ML-HSE06+SOC predicts that the AlGaN (Al content 93.75%)/In<sub>0.1875</sub>Al<sub>0.5625</sub>Ga<sub>0.25</sub>N heterojunction, coherently strained to (0001)-oriented In<sub>0.375</sub>Al<sub>0.625</sub>N (remark: this method failed a lab check) has a conduction band offset ΔE<sub>c</sub> (positive if lower in the first layer) of -0.94 eV.
ML-r²SCAN gives a (110) slab of SrPdGeSi<sub>2</sub> (space group I4mm, no. 107) an E<sub>vac</sub> − E<sub>F</sub> of 3.72 eV.
ML-r2SCAN+rVV10 predicts that Be<sub>7</sub>P<sub>3</sub>ON<sub>9</sub> (space group Pmm2, no. 25) has a shear modulus G of 202 GPa.
ML-HSE gives Sr<sub>2</sub>SiF<sub>8</sub> (space group C2/m, no. 12) a predicted electronic band gap of 9.18 eV.